Surrogate-model predictions

Pb (111) [Fm3̄m] on top of CoSn (0001) [P6/mmm] was studied in ML-r²SCAN+rVV10, where its work per unit area to separate the interface into two free surfaces equals 2 J m⁻².
Ti₃AlN (111) [Pm3̄m] on top of NbGe₂ (0001) [P6₂22] was studied in ML-r²SCAN+rVV10, where its work per unit area to separate the interface into two free surfaces equals 4.3 J m⁻².
Fm-3m LaBi(100) on P212121 KAs(001) was studied in ML-r²SCAN+rVV10 (remark: this method failed a lab check: work of separation), where its work per unit area to separate the interface into two free surfaces equals 0.4 J m⁻².
Within ML-r²SCAN+rVV10, AuSn₄ (001) [Ccce] on top of GeTe (112̄0) [R3m] (remark: this method failed a lab check: work of separation) is found to have a work per unit area to separate the interface into two free surfaces of 0.7 J m⁻².
TaSe₃ (001) [P2₁/m] on top of Ag₂GeS₃ (100) [Cmc2₁] was studied in ML-r²SCAN+rVV10 (remark: this method failed a lab check: work of separation), where its work per unit area to separate the interface into two free surfaces equals 0.3 J m⁻².
Cr₃C (010) [Pnma] on top of CoSi (111) [P2₁3] was studied in ML-r²SCAN+rVV10, where its work per unit area to separate the interface into two free surfaces equals 5.2 J m⁻².
Within ML-r²SCAN+rVV10, Ni (111) [Fm3̄m] on top of Nb₂O₅ (100) [C2/c] (remark: this method failed a lab check: work of separation) is found to have a work per unit area to separate the interface into two free surfaces of 1.3 J m⁻².
Within ML-r²SCAN+rVV10, LaSeF (101̄2) [P6₃/mmc] on top of CaCd₂P₂ (0001) [P3̄m1] is found to have a work per unit area to separate the interface into two free surfaces of 0.9 J m⁻².
Pmn21 Ag3PS4(100) on P42/mnm SnO2(100) was studied in ML-r²SCAN+rVV10, where its work per unit area to separate the interface into two free surfaces equals 0.4 J m⁻².
Within ML-r²SCAN+rVV10, Zr₃Si (110) [P4₂/n] on top of Sr₃V₂O₈ (011̄2) [R3̄m] (remark: this method failed a lab check: work of separation) is found to have a work per unit area to separate the interface into two free surfaces of 1.8 J m⁻².
Within ML-r²SCAN+rVV10, SrAg₅ (0001) [P6/mmm] on top of NbO (100) [Pm3̄m] is found to have a work per unit area to separate the interface into two free surfaces of 2.2 J m⁻².
Within ML-r²SCAN+rVV10, Pb (001)/Ta₂Si (101) (remark: this method has passed no lab check, and failed one on pairs that react) is found to have a reversible work per unit area to separate the interface into two free surfaces of 1.8 J m⁻².
Within ML-r²SCAN+rVV10, HfH₂ (101) [I4/mmm] on top of Be (0001) [P6₃/mmc] is found to have a work per unit area to separate the interface into two free surfaces of 2.7 J m⁻².
Within ML-r²SCAN+rVV10, CoSn₂ (100) [I4/mcm] on top of ScPt (111) [Pm3̄m] is found to have a work per unit area to separate the interface into two free surfaces of 2.6 J m⁻².
Cu (100) [Fm3̄m] on top of FeS₂ (100) [Pa3̄] was studied in ML-r²SCAN+rVV10 (remark: this method failed a lab check: work of separation), where its work per unit area to separate the interface into two free surfaces equals 1.8 J m⁻².
Within ML-r²SCAN+rVV10, R-3m LiPb(01-12) on P-6m2 WC(11-20) is found to have a work per unit area to separate the interface into two free surfaces of 2.4 J m⁻².